a-SnInHfGaO$_{x}$ (Sn:In:Hf:Ga = 65:16:14:5); ML-DFT-r2SCAN (remark: a learned potential made the glass); static relative permittivity 15.3
amorphous Zn39S40As21; ML-DFT-r2SCAN (remark: a learned potential made the glass); static relative permittivity 12.1